Estimates for ideal, clean interfaces

ML-predicted r2SCAN+rVV10 gives Nd₂O₂S(0001) with a Pt₃Te₄(0001) overlayer (remark: this method failed a lab check: work of separation) a work of separation of 0.64 J/m².
ML-predicted r2SCAN+rVV10 predicts that Fd-3m Si(110) on R-3 BiI3(01-12) has a work of separation of 0.95 J/m².
ML-predicted r2SCAN+rVV10 gives P6/mmm YSi2(10-11) on I-42d MgGeP2(110) (remark: this method failed a lab check: work of separation) a work of separation of 1.17 J/m².
ML-predicted r2SCAN+rVV10 predicts that Pm-3m ThTe(110) on Fd-3m ZrMo2(110) has a work of separation of 2.83 J/m².
ML-predicted r2SCAN+rVV10 gives OsAs₂(010) with a CuSbS₂(001) overlayer a work of separation of 0.88 J/m².
ML-predicted r2SCAN+rVV10 gives Pm-3m MgAu(100) on I4/mcm W5Si3(100) a work of separation of 2.4 J/m².
ML-predicted r2SCAN+rVV10 predicts that TiRu(111) with a Co₂Si(101) overlayer has a work of separation of 4.7 J/m².
ML-predicted r2SCAN+rVV10 predicts that Mo(110) on OsB2(210) (ruthenium diboride structure) (remark: this method has passed no lab check, and failed one on pairs that react) has a work of separation of 4.55 J/m².
ML-predicted r2SCAN+rVV10 gives PbClF(001) with a PtP₂(100) overlayer a work of separation of 0.74 J/m².
ML-predicted r2SCAN+rVV10 predicts that C2/m NbAs2(20-1) on Pnma BaI2(101) (remark: this method failed a lab check: work of separation) has a work of separation of 0.55 J/m².
ML-predicted r2SCAN+rVV10 predicts that Pt₃Ge(112) with a Pt(110) overlayer has a work of separation of 4.17 J/m².
ML-predicted r2SCAN+rVV10 predicts that the Ir(001)/TaN-terminated Ta₂N(1̄21̄1) interface (remark: this method has passed no lab check, and failed one on pairs that react) has a work of separation of 6.02 J/m².